Approximate values from a learned model:

Crystal  Symmetry  System  Functional  Remark  Result
AgGaGe2Se6  Cc  -  ML-r2SCAN and r2SCAN+rVV10  -  electronic contribution to the dielectric constant 6.9
BO  I-42d  at 300 K  ML-r²SCAN  -  κ_L (isotopically pure) 123 W m⁻¹ K⁻¹
Ca6Ni2In  Pca21  -  ML-r²SCAN  -  resistivity ρ at 300 K 64 μΩ·cm
LaPS  Pnma  N_S center  ML-HSE06  further charges may be stable  transition level ε(0/1-) measured from the VBM 0.4 eV
Y3HO3ClF  P-3m1  -  ML-r2SCAN+rVV10  -  predicted band-gap energy 4.0 eV
indium(101) (I4/mmm) on top of barium hexafluorotitanate (11-20) (R-3m)  -  -  ML-r2SCAN+rVV10 with HSE06 band edges  this method failed a lab check  electron injection barrier 0.5 eV
melt-quenched amorphous 53.4Al2O3-16.1Sc2O3-16.9MgO-13.6SiO2 (mol%)  -  -  ML-r²SCAN  a learned potential made the glass  energy of formation -3.2 eV atom⁻¹
LaGaSe2  Pm  at 300 K  ML-r²SCAN  -  κ_L (isotopically pure) 3 W m⁻¹ K⁻¹